Estimated by a model fitted to DFT

We ran estimated r²SCAN+rVV10 on cubic ZrRu(100) deposited on rhombohedral Ga2O3(10-11) (remark: this method failed a lab check: work of separation) and found that its work of separation is 3.56 J/m².
We ran estimated r²SCAN+rVV10 on cubic YIr2(110) deposited on rhombohedral MgTiO3(01-12) (remark: this method failed a lab check: work of separation) and found that its work of separation is 1.78 J/m².
When Pm-3n Nb3Pt(110) on P42/mnm MgF2(100) is calculated with estimated r²SCAN+rVV10 (remark: this method failed a lab check: work of separation), the work of separation is 0.73 J/m².
When rhombohedral Ca2AsI(10-14) deposited on cubic ZnTe(100) is calculated with estimated r²SCAN+rVV10, the work of separation is 0.93 J/m².
When cubic GaAs(110) deposited on fluorite-type RaF2(111) is calculated with estimated r²SCAN+rVV10, the work of separation is 0.71 J/m².
When B1 HoAs(100) deposited on body-centered cubic Nb(111) is calculated with estimated r²SCAN+rVV10, the work of separation is 2.33 J/m².
We ran estimated r²SCAN+rVV10 on tetragonal CrO2(100) deposited on orthorhombic LaOS(201) (remark: this method failed a lab check: work of separation) and found that its work of separation is 1.58 J/m².
We ran estimated r²SCAN+rVV10 on MgCu2-type ScNi2(111) deposited on hexagonal Tc(10-11) and found that its work of separation is 4.76 J/m².
We ran estimated r²SCAN+rVV10 on tetragonal Hf3Te2(001) deposited on tetragonal Ti5Te4(110) and found that its work of separation is 0.37 J/m².
We ran estimated r²SCAN+rVV10 on a Sc(0001) coating on BaO(110) (remark: this method failed a lab check: a work of adhesion's change between two substrates) and found that its work of separation is 2.13 J/m².
When Cmcm CaAg(010) on I-42m Ag2BaGeS4(110) is calculated with estimated r²SCAN+rVV10 (remark: this method failed a lab check: work of separation), the work of separation is 1.54 J/m².
When Co2Si-type Ni2Ge(101) deposited on orthorhombic InS(010) is calculated with estimated r²SCAN+rVV10 (remark: this method failed a lab check: work of separation), the work of separation is 1.78 J/m².
We ran estimated r²SCAN+rVV10 on Fm-3m Co2MnSi(110) on P-3m1 MgBr2(0001) (remark: this method failed a lab check: work of separation) and found that its work of separation is 0.28 J/m².
We ran estimated r²SCAN+rVV10 on TiSi2(010) (Fddd) deposited on tetragonal FePt(100) and found that its work of separation is 4 J/m².
We ran estimated r²SCAN+rVV10 on C2221 Y3TaO7(100) on R-3m CdCN2(01-12) and found that its work of separation is 0.9 J/m².
When γ-Ni(111) deposited on hexagonal Pm(0001) is calculated with estimated r²SCAN+rVV10, the work of separation is 3.58 J/m².
We ran estimated r²SCAN+rVV10 on Ag(111) on V-ended V3Si(111) (A15 structure) (remark: this method has passed no lab check, and failed one on pairs that react) and found that its work of separation is 2.55 J/m².
We ran estimated r²SCAN+rVV10 on C2/c BiO2(111) on F-43m ZnS(111)A and found that its work of separation is 1.12 J/m².
We ran estimated r²SCAN+rVV10 on orthorhombic PtGe2(110) deposited on Mn5Si3-type Ti5Si3(10-10) and found that its work of separation is 3.26 J/m².
When cubic NbO(100) deposited on cubic BaSnO3(100) is calculated with estimated r²SCAN+rVV10 (remark: this method failed a lab check: work of separation), the work of separation is 4 J/m².
We ran estimated r²SCAN+rVV10 on NaCl-type TbAs(100) deposited on tetragonal HfH2(101) and found that its work of separation is 1.48 J/m².
When HfO2(010) (Pbca) deposited on orthorhombic GdAlO3(100) is calculated with estimated r²SCAN+rVV10, the work of separation is 2.98 J/m².
We ran estimated r²SCAN+rVV10 on orthorhombic CuSbS2(001) deposited on rhombohedral Ge4As2Te7(0001) and found that its work of separation is 0.36 J/m².
We ran estimated r²SCAN+rVV10 on grossite CaAl4O7(100) deposited on cubic LaP(100) and found that its work of separation is 0.76 J/m².